Machine-learning estimates, not calculations

ML-predicted r²SCAN+rVV10 predicts that cubic SnF3(110) with a cubic PdCu3(110) overlayer (remark: this method failed a lab check: work of separation) has a work of separation of 1.3 J/m^2.